# Learned estimates of DFT results for materials that may not exist (not simulated directly)

When the (0001) surface of Bi2Te2Se (R-3m) (from the bulk band edges) is calculated with ML-HSE, the valence band maximum below the vacuum level is 5.32 eV.